Approximate values from a learned model for real and hypothetical materials:

W3Bi10Cr2 (space group P-6m2, No. 187) by ML-r²SCAN => phonon free energy Fph(600 K) -241 meV atom⁻¹
FeCd2AgO4 (space group I-42m, No. 121) by ML-r²SCAN => phonon free energy Fph(600 K) -120 meV atom⁻¹
OsSr3LiO6 (space group C2/c, No. 15) by ML-r²SCAN => phonon free energy Fph(600 K) -78 meV atom⁻¹
NiLi2SiO4 (space group Pmn21, No. 31) by ML-r2SCAN+U => phonon free energy Fph(600 K) 1 meV atom⁻¹
MoNd2O6 (space group P21/m, No. 11) by ML-r²SCAN => phonon free energy Fph(600 K) -59 meV atom⁻¹
PdCaF4 (space group I4/mcm, No. 140) by ML-r²SCAN => phonon free energy Fph(600 K) -87 meV atom⁻¹
Sr2NaKBr6 (space group Cmcm, No. 63) by ML-r2SCAN+rVV10 => phonon free energy Fph(600 K) -246 meV atom⁻¹
LiTiO(AsO4) (space group Pnma) by ML-r²SCAN => phonon free energy Fph(600 K) -26 meV atom⁻¹
As2SbSe3 (space group P-3m1, No. 164) by ML-r2SCAN+rVV10 => phonon free energy Fph(600 K) -209 meV atom⁻¹
MgZnGe2As4 (space group I-4) by ML-r²SCAN => phonon free energy Fph(600 K) -149 meV atom⁻¹
In3BiS6 (space group P21/m, No. 11) by ML-r²SCAN => phonon free energy Fph(600 K) -162 meV atom⁻¹
Ir3Mo3Ga2Na3S15 (space group I4/mcm, No. 140) by ML-r²SCAN => phonon free energy Fph(600 K) -113 meV atom⁻¹